Approximate values: calculated results with some random noise added.

We report the approximate r2SCAN segregation energy (from the interior of Si0.5Ge0.5) for the Si0.5Ge0.5/Si(111) heterostructure with an interfacial Ge or Si atom replaced by S (0.65×10¹⁴ per cm²) (remark: the alloy is an ordered stand-in) as about -0.12 eV.
The approximate HSE06 prediction for the segregation energy (from the interior of Ge) of P substituting for Ge or Si at the Ge/Si(001) heterointerface (1.69×10¹⁴ per cm²) is about -0.24 eV.
According to approximate r2SCAN, the segregation energy (from the interior of Si) for interstitial Na at the Si0.75Ge0.25/Si(001) interface (0.84×10¹⁴ per cm²) (remark: the alloy is an ordered stand-in) equals about -0.19 eV.
We consider F in an interfacial interstitial site of the Ge-on-Si(110) heterostructure (0.8×10¹⁴ per cm²), for which the approximate r2SCAN segregation energy (from the interior of Ge) is 0.14 eV.
Next is the Si0.75Ge0.25/Si(001) heterostructure with an interfacial Ge or Si atom replaced by Tl (0.84×10¹⁴ per cm²) (remark: the alloy is an ordered stand-in), where approximate r2SCAN puts the segregation energy (from the interior of Si) at -0.12 eV.
Evaluating the segregation energy (from the interior of Si0.5Ge0.5) for Sb in place of Ge or Si at the interface of Si0.5Ge0.5 on Si(111) (1.95×10¹⁴ per cm²) (remark: the alloy is an ordered stand-in) with approximate HSE06 gives -0.12 eV.
Our approximate r2SCAN estimate of the segregation energy (from the interior of Ge) for Sn in place of Ge or Si at the interface of Ge on Si(110) (1.59×10¹⁴ per cm²) is about -0.01 eV.
With approximate r2SCAN, the segregation energy (from the interior of GaN) for tin sitting on aluminum or gallium sites where the AlN layer meets the underlying GaN(0001) (2.85×10¹⁴ per cm²) is about 0.15 eV.
